Estimates, from a fitted model

For each compound: ML-estimated atomic volume [Å³/atom]; ML-estimated thermal conductivity [W/m·K]; ML-estimated heat of formation [eV per atom]; ML-estimated highest zone-center phonon frequency [cm⁻¹]
Li6VBr8 | 22 0.8 -1.66 278
CrFeO4 | 12.3 5.3 -1.72 907
Sr3YbB3O9 | 12.6 3.0 -3.27 1284
BH4Ge3O2Br3 | 19.4 1.1 -0.81 2669
CsPOF4 | 17.9 0.79 -2.95 1096
RbF0.98Cl0.02 | 23 1.9 -2.88 173
AlH12C4NO | 9.5 2.6 -0.35 3317
CeBRu2 | 15.0 14 -0.54 578
KV2MoO8 | 14.6 2.0 -2.28 1032
Rb2Au4Cl9O2 | 26 0.77 -0.74 638
BrGa2O4P | 16.5 3.1 -2.04 1071
TiCuO3 | 11.0 4.1 -2.30 778
KAg2SbSe4 | 28 0.46 -0.41 251
BaIn6Cu8B2O21 | 11.7 2.6 -1.63 1051
In2Sb3S7I | 25 0.8 -0.45 326
Ca2MnH6O6 | 9.1 2.6 -1.82 3763
GeKSe3 | 29 1.0 -0.73 313
SiH9C3Cl3O2 | 13.0 1.5 -0.68 2992
Cs2Be2H4N0.99Cl0.01F7 | 14.3 0.9 -2.38 2238
BaV2F8O2 | 13.9 1.1 -3.11 992
BGa3Nb5 (P6_3/mcm, hexagonal) | 15.5 20 -0.46 567
PtGe2O4S3H8Cl2 | 15.0 1.4 -0.86 2727
Ag2In2S3Cl2 | 23 0.65 -0.73 346
NbCu7Se6 | 19.2 1.1 -0.39 287
LiAlSi1.8Ge0.2O6 | 9.8 4.8 -3.10 1111
SrSnP2 | 27 2.9 -0.67 346
Zn2Si3Pb4SeO15 | 14.6 1.1 -1.96 1080
C4H9Cl3O5As3 | 13.4 2.1 -0.54 2876
BaTi2Na2O6 | 13.5 1.6 -2.99 805
NaEuH5C2P2S6 | 17.5 1.5 -0.60 2052
Cs4As2S4O3 | 29 0.65 -1.32 808
Rb4ZnW3O12 | 18.1 1.3 -2.28 960